Surrogate-model predictions

formula	functional	remark	interfacial work of separation [J m-2]
Fd-3m LaPt2(111) on Pnma GeS(100)	ML-estimated r²SCAN+rVV10	this method failed a lab check: work of separation	1.65
Pd(001)/PbF2(110)	ML-estimated r²SCAN+rVV10	this method failed a lab check: a work of adhesion's change between two substrates	0.78
YCo5(11-21)/Te2SO7(010)	ML-estimated r²SCAN+rVV10	this method failed a lab check: work of separation	0.88
P63/mmc Tm(10-11) on I4/mmm Gd2BiO2(101)	ML-estimated r²SCAN+rVV10	-	2.48